Estimated by a model fitted to DFT

We ran ML-r2SCAN+rVV10 on palladium(001) on an antimony trioxide (100) substrate (remark: this method failed a lab check: a work of adhesion's change between two substrates) and found that its work of separation W_sep is 0.93 J/m². When Im-3m W(100) on P-3m1 AgScSe2(10-12) is calculated with ML-r2SCAN+rVV10 (remark: this method failed a lab check: work of separation), the work of separation W_sep is 2.39 J/m². We ran ML-r2SCAN+rVV10 on the rock-salt potassium iodide (100)/hexagonal silver cobalt oxide (0001) interface and found that its work of separation W_sep is 0.75 J/m². We ran ML-r2SCAN+rVV10 on antimony(0001) on a tin dioxide (101) substrate (remark: this method failed a lab check: a work of adhesion's change between two substrates) and found that its work of separation W_sep is 0.64 J/m².